Estimates for ideal, clean interfaces

ML-r2SCAN+rVV10 run on Pmn21 WTe2(001) on R-3m Ti5Al2C3(0001) finished: work of separation = 2.1 J/m²
ML-r2SCAN+rVV10 run on NbAs(001) on a Ni3Se2(11-20) substrate finished: work of separation = 4.19 J/m²
ML-r2SCAN+rVV10 run on Fm-3m SrSe(100) on Fd-3m ZnAl2S4(100) finished: work of separation = 0.35 J/m²
ML-r2SCAN+rVV10 run on TaS2(0001) on a Sb(0001) substrate finished: work of separation = 0.43 J/m²
ML-r2SCAN+rVV10 run on RuAl(110) on a wurtzite-type GaN(11−20) substrate (remark: this method failed its lab check) finished: work of separation = 2.36 J/m²
ML-r2SCAN+rVV10 run on Co2MnGa(100) on a CaHI(001) substrate (remark: this method failed a lab check: work of separation) finished: work of separation = 0.61 J/m²
ML-r2SCAN+rVV10 run on NiAl(111) on a Mo3Ga(111) substrate finished: work of separation = 5.06 J/m²
ML-r2SCAN+rVV10 run on P63/mmc Pm(0001) on Fd-3m HfW2(111) finished: work of separation = 3.6 J/m²
ML-r2SCAN+rVV10 run on Pb(001) on Pd-ended PdCoO2(0001) (delafossite structure) (remark: this method has passed no lab check, and failed one on pairs that react) finished: work of separation = 3.11 J/m²
ML-r2SCAN+rVV10 run on I4/m Ti4O5(100) on Im-3m W(110) finished: work of separation = 3.53 J/m²
ML-r2SCAN+rVV10 run on BaAg5(0001) on a TaO2(100) substrate finished: work of separation = 1.07 J/m²
ML-r2SCAN+rVV10 run on MnAl(001) on a MgO(100) substrate (remark: this method failed a lab check: work of separation) finished: work of separation = 0.97 J/m²
ML-r2SCAN+rVV10 run on Fm-3m PtIn2(111) on P6/mmm NbAu2(10-10) finished: work of separation = 2.82 J/m²
ML-r2SCAN+rVV10 run on CoGa3(001) on an In4Se3(010) substrate (remark: this method failed a lab check: work of separation) finished: work of separation = 0.97 J/m²
ML-r2SCAN+rVV10 run on P42/mnm TaO2(110) on Pm-3m ThRh3(111) finished: work of separation = 2.22 J/m²
ML-r2SCAN+rVV10 run on CaGeN2(110) on a RbSmO2(10-14) substrate finished: work of separation = 1.29 J/m²